interface between TiPt3 and H-terminated diamond(110) by ML-r2SCAN with HSE06 band edges (remark: this method failed a lab check) => electron barrier 4.91 eV
Mg2Ga2PN5 (space group P-1) by ML-r2SCAN+rVV10 => predicted band gap 2.93 eV